ML-DFT (r2SCAN) predicts that amorphous Zn91Hf6La3 oxide (remark: a learned potential made the glass) has an ε(0) of 13.6. ML-DFT (r2SCAN) predicts that amorphous Se65Zn35 oxide (remark: a learned potential made the glass) has an ε(0) of 9.4. ML-DFT (r2SCAN) gives a-Te67Si24Ge9 (remark: a learned potential made the glass) an ε(0) of 13.2. ML-DFT (r2SCAN) predicts that amorphous Sn47Ge45W8 oxide (remark: a learned potential made the glass) has an ε(0) of 10.8. ML-DFT (r2SCAN) gives a-TiO2–Y2O3 (69.3 mol% TiO2, 30.7 mol% Y2O3) (remark: a learned potential made the glass) an ε(0) of 23.7. ML-DFT (r2SCAN) predicts that amorphous Zn56In26Ga18 oxide (remark: a learned potential made the glass) has an ε(0) of 13.5. ML-DFT (r2SCAN) gives a-TeO2–ZnO–Ta2O5–La2O3 (54 mol% TeO2, 31 mol% ZnO, 12.6 mol% Ta2O5, 2.3 mol% La2O3) (remark: a learned potential made the glass) an ε(0) of 18.5. ML-DFT (r2SCAN) predicts that amorphous Ga39Al26Te35 (remark: a learned potential made the glass) has an ε(0) of 16.7. ML-DFT (r2SCAN) gives a-Si0.31Hf0.3Al0.26La0.13O0.79N0.68 (remark: a learned potential made the glass) an ε(0) of 14.9. ML-DFT (r2SCAN) predicts that a-P2O5–Nb2O5–TeO2 (42.1 mol% P2O5, 23.1 mol% Nb2O5, 34.7 mol% TeO2) (remark: a learned potential made the glass) has an ε(0) of 14.1. ML-DFT (r2SCAN) predicts that a-Al2O3–HfO2–ZrO2 (40.8 mol% Al2O3, 40.8 mol% HfO2, 18.3 mol% ZrO2) (remark: a learned potential made the glass) has an ε(0) of 13.7. ML-DFT (r2SCAN) predicts that amorphous Fe86Ta14 oxide (remark: a learned potential made the glass) has an ε(0) of 16.6.